Values estimated by a neural network for possibly hypothetical materials

Formula	Space group	Functional	Elastic shear modulus [GPa]
Sn4Pd3Pt2Au	Immm	ML-DFT (r2SCAN)	32.6
CrP2IrSe8	R3	ML-r²SCAN+rVV10	17.9
Cr3Pd12Al	P4/mmm	ML-DFT (r2SCAN)	58
Sm4Y3Ni2	P2/m	ML-DFT (r2SCAN)	18.8